Estimates, from a fitted model

For each compound: ML-estimated electron effective mass [m₀]; ML-estimated thermal conductivity [W/(m K)]
SeI4 is 0.75, 0.62
barium calcium selenide Ba4CaSe5 (I4/mmm) is 0.451, 2.41
GeC is 0.376, 536
Ca1.104Sr0.046In1.7Sn0.15O4 is 0.317, 2.77
thallium(III) selenide is 0.272, 0.54
barium strontium zirconium oxide Ba0.17Sr0.83ZrO3 is 0.77, 3.57
indium gallium nickel oxide InGaNiO4 is 0.274, 6.9
CdAs2O4 is 0.94, 1.79
InGaNi3O6 is 0.302, 6.5
Cd1.45In0.55Ce0.55Pb0.45O4 is 6.3, 1.87
beryllium phosphide is 0.357, 19.6
Cd1.45In1.09Pd0.01Sn0.45O4 is 0.188, 3.98
ErSeBr is 0.65, 2.49
Cd1.45In0.825Fe0.275Sn0.45O4 is 0.247, 3.84
Ba0.29Pb0.71S is 0.353, 0.74
MgGeAs2 is 0.096, 8.4
neodymium bromide NdBr2 is 1.82, 1.30
gallium silver sulfide Ga5AgS8 is 0.262, 1.92
CdIn2Mo3Se7S3 is 1.00, 2.11
Ga0.97Sb1.03Se0.15 is 0.0428, 6.1
manganese yttrium copper oxide MnY2CuO5 is 5.6, 3.03
TeS is 0.277, 1.91
rubidium tantalum sulfide RbTaS3 is 0.474, 0.96
bismuth selenochloride is 0.382, 0.98
sodium magnesium chromium selenide NaMg2CrSe4 is 1.00, 1.33
Li3ScSb2 is 0.483, 2.66
lithium gallium fluoride LiGaF4 (P2_1/c) is 0.69, 4.52
TbTeCl is 0.63, 1.43
Pb0.74Ge0.26Se (Fm-3m) is 0.060, 1.18
strontium tin rhodium oxide SrSnRh2O6 is 1.99, 4.04